compound, functional, interfacial energy γ [J m⁻²]
zirconium carbide/zinc selenide (001), ML-r²SCAN, -0.1
Ni2Ge on SiGe(001), ML-r²SCAN, 0.7
trinickel silicide/SiGe(110), ML-r²SCAN, 0.9
NbNi3 on GaAs(110), ML-r²SCAN, 1.0
"TiCu/silicon(001), with Ge segregated at the interface", ML-r²SCAN, -0.2
"lanthanum dicarbide/silicon(001), with La segregated at the interface", ML-r²SCAN, -0.1
AuCu3/boron phosphide (001), ML-r²SCAN, 1.2
TaMoN/AlGaN2(10-10), ML-r²SCAN, 0.1
Pt3Zn/Ga2AsSb(001), ML-r²SCAN, 0.0
diruthenium phosphide/AlGaSb2(001), ML-r²SCAN, 0.7
niobium diboride/zinc oxide (000-1), ML-r²SCAN, -0.6
ZrNi on BAs(001), ML-r²SCAN, 0.1
"YCu2/silicon(111), with Zr segregated at the interface", ML-r²SCAN, -0.4
V3Pd on AlP(001), ML-r²SCAN, 0.6
α-FeSi2/Ga2AsSb(001), ML-r²SCAN, 1.7
NiGe on InAlAs2(001), ML-r²SCAN, 1.1
TaIr/CdZnTe2(001), ML-r²SCAN, 1.3
NbCr2/In2AsP(110), ML-r²SCAN, 0.5
ScPd3/Ga2AsP(001), ML-r²SCAN, 0.4
HfRh3/cadmium telluride (001), ML-r²SCAN, 0.7
VPt3/β-Ga2O3(010), ML-r²SCAN, 1.5
CrP2 on AlN(000-1), ML-r²SCAN, 2.3
palladium antimonide/aluminum phosphide (001), ML-r²SCAN, 0.9
Ta3B4/Cd2SeTe(110), ML-r²SCAN, 1.7